A fitted model's guesses for known or invented materials (not simulated directly).

F5 Fe1 K2 in C2/m by ML-r²SCAN+U (remark: without LO-TO splitting) => highest-frequency Γ mode without LO–TO splitting 544 1/cm
Hf1 Na2 O3 in Cmc21, neutral O vacancy (VO), under oxygen-rich conditions by ML-r²SCAN => E_f 6.33 eV
C10H4Br4N2 in Cc, (010) surface, from the bulk band edges by ML-HSE06 => valence band maximum below the vacuum level 6.54 eV
Al3 B1 Pt8 Sb1 Zr1 in C2/c by ML-r²SCAN => estimated bandgap 0.00 eV